Surrogate-model predictions

polar orthorhombic HfO2, Sc_Hf-Li_i complex by ML-estimated HSE06 → complex binding energy for total charge -2 0.1 eV
bixbyite Y2O3, Zr_Y-Be_i pair by ML-HSE06 → pair binding energy (Zr_Y(0) + Be_i(0) → Zr_Y–Be_i(0)) 0.38 eV